Estimates for ideal, clean interfaces

Within ML-predicted r2SCAN+rVV10, PtSi(101) [Pnma] on Cu<sub>2</sub>GeSe<sub>3</sub>(010) [Cc] (remark: this method failed a lab check: work of separation) is found to have a work of separation of 1.49 J/m².

YRh<sub>2</sub>(110) [Fd-3m] on GdAlO<sub>3</sub>(100) [Pnma] was studied in ML-predicted r2SCAN+rVV10 (remark: this method failed a lab check: work of separation), where its work of separation equals 2.05 J/m².

Within ML-predicted r2SCAN+rVV10, RbNdSe<sub>2</sub>(0001) [R-3m] on WS<sub>2</sub>(0001) [P6<sub>3</sub>/mmc] is found to have a work of separation of 0.29 J/m².

Within ML-predicted r2SCAN+rVV10, Ta<sub>3</sub>S<sub>2</sub>(010) [Aem2] on Pa(110) [I4/mmm] is found to have a work of separation of 2.35 J/m².